A fitted model's guesses for known or invented materials (not first-principles results)

La4MgSn12(110) surface in Im-3m; ML-DFT-r2SCAN; surface formation energy: 0.59 J m-2
amorphous As51Ga49 oxynitride with 8% N; an ML model of a learned potential; density: 3.96 g/cm³
PrMnNi4(331) surface in F-43m; ML-RPBE; RPBE adsorption energy of CO: -1.95 eV
Sc2Al2C3 in R-3m; ML-DFT-HSE06; predicted E_gap: 0.48 eV
interface between crystalline ZrTiC2 and a-HfSiO4, with 4.5 interfacial O atoms per nm²; ML-DFT-r2SCAN (remark: a learned potential made the glass); unrelaxed work of adhesion: 2.30 J m-2
Gd2CaTiO6 in Fdd2; ML-DFT-r2SCAN; me*: 3.8 mₑ
C16H12N2O5Pb in C2/c, Pb and N on each other's sites, charge: 0; ML-DFT-r2SCAN; formation energy of a close antisite pair: 3.42 eV
amorphous Mo0.77Cu0.13Hf0.1; ML-DFT-r2SCAN (remark: a learned potential made the glass; the modulus is about 15% above a fully relaxed glass's); Young's modulus: 146 GPa
amorphous Fe83Hf11B6; ML-DFT-r2SCAN (remark: a learned potential made the glass; the modulus is about 15% above a fully relaxed glass's); Young's modulus: 137 GPa
ThNi3Al9 in R32, Al and Ni on each other's sites, charge: 0; ML-DFT-r2SCAN; formation energy of a close antisite pair: 1.97 eV
UTaC2 in Pnma, (111) surface; ML-DFT-r2SCAN; surface formation energy: 2.53 J m-2
Zn2S3 in Fdd2, S vacancy; ML-DFT-HSE06 (remark: further charges may be stable); transition level ε(0/-1) measured from the VBM: 2.19 eV
Nb5Sn3Te4Se4 in P-1; ML-DFT-HSE06; predicted E_gap: 0.00 eV
La8Nb24O5 in P-42m; ML-r2SCAN, quasi-harmonic to first order; mean linear thermal expansion coefficient at 300 K from r2SCAN: 7.1 ppm/°C
amorphous Tm0.8Ta0.2O1.7 on GaN; ML-r2SCAN with hybrid band edges (remark: a learned potential made the glass; this method failed a lab check; 4f levels left out); conduction band offset of the insulator with respect to the semiconductor: 1.63 eV
Mn3Fe2O3F13 in Pban; ML-r2SCAN+U; me*: 3.9 mₑ